crystal	symmetry	case	method	result
ZnMnSb2O6	R3	evaluated at temperature T = 300 K	ML-r2SCAN+U	volumetric heat capacity at constant volume 2.58 MJ/(m³ K)
I4/mmm Ba2PbO4(001) on I-42d CuInSe2(110)	-	-	ML-r2SCAN+rVV10 with HSE06 band edges	conduction band step from CuInSe2 to Ba2PbO4 0.00 eV
YIrZn	Cmcm	-	ML-r2SCAN meta-GGA	RMS Fermi velocity 4.86 ×10⁵ m/s
Hf3Cu	Pm-3m	-	ML-r2SCAN meta-GGA	interband imaginary permittivity ε″ at 0.75 eV 60
PbCrReO6	P312	-	ML-r2SCAN+U shifted to the HSE06 gap	estimated offset of the absorption onset above the band gap 0.176 eV
CaCu2V2O8	P-3	-	ML-r2SCAN meta-GGA	electronic polarizability 21.0 Å³ per formula unit
ZnIr8	I4/mmm	-	ML-r2SCAN meta-GGA	−Re(ε)/Im(ε) at a wavelength of 633 nm 0.53
P-3m1 PdTe2(0001)/P63/mmc MoSe2(0001) junction	-	-	ML-r2SCAN+rVV10	interface dipole potential step ΔV 0.07 eV
Sr4NiSn8	Pmm2	-	ML-r2SCAN meta-GGA	reflectivity (550 nm) 56.2 %
GaCr(GeO3)2	R-3	-	ML-r2SCAN+U	FM stabilisation energy against the most favourable competing order -5 meV per magnetic atom
Zn12Ga3Al	P4/mmm	-	ML-r2SCAN meta-GGA	density of states at the Fermi energy 0.290 per eV per atom
Zr4BN	C2/m	-	ML-r2SCAN+rVV10	N(EF) 0.500 per eV per atom
EuPd2Sn2	I4/mmm	-	ML-r2SCAN+U	θCW 0 K
C17H14YFCl2O2	P21	-	ML-r2SCAN+rVV10	electron DOS mass mde 6.2 m_e
Mg2NbN3	Cmc21	-	ML-r2SCAN shifted to the HSE06 gap	double refraction for 589 nm light 0.090
K3Na2RhF9	C2/m	-	ML-r2SCAN meta-GGA	VB1–VB2 splitting 0.010 eV